This document contains no calculations or measurements, only machine-learned estimates of what each named method would give. Some random noise has been added.

In the estimated r2SCAN description of In(101)/N-ended tungsten carbide-type TaN(0001) with O at a dose of 9.0e14 cm^-2 between film and substrate (remark: not checked against measurements), the impurity-modified work of separation is 1.2 J/m2.
For a system consisting of the Mo(110)-on-LaAlO3(10-14) (rhombohedral perovskite structure) interface carrying S impurities at 1.1e15 cm⁻² (remark: this method failed a lab check: a work of adhesion's change between two substrates), the estimated r2SCAN+rVV10 work of separation (relaxed separated slabs minus the joined interface, per unit area, with the impurity on its preferred side) is 0.5 J/m².
Q: What is the estimated HSE06 interstitial binding energy (relative to the existing neutral cluster and a distant neutral interstitial, positive if bound) for the complex formed when interstitial Zn joins a single Bi3V defect in germanium? A: 2.3 eV.
The dopant segregation energy (best interface site relative to the semiconductor interior, negative if the interface is preferred) obtained with estimated r2SCAN for substitutional Sb at the junction of amorphous CaO and Si(001) (remark: an idealized interface; a learned potential made the glass) is about -0.5 eV.
The pair binding energy that estimated HSE06 assigns to a complex of an interstitial Au atom and an interstitial Li atom at nearest-neighbour separation in polar orthorhombic HfO2 (remark: all defects neutral) is 3.4 eV.
For a system consisting of Cu(111) deposited over H at 2/3 monolayer coverage on TiSi-ended Mn5Si3-type Ti5Si3(0001) (remark: not checked against measurements), the estimated r2SCAN work of adhesion (energy per area to part the interface into relaxed surfaces, leaving the impurity where the energy is lower) is 1.86 J/m2.
With the estimated r2SCAN functional, the dopant segregation energy for Sb occupying one Si site at the interface of NbB on Si(001) (remark: an idealized interface) works out to -0.58 eV.
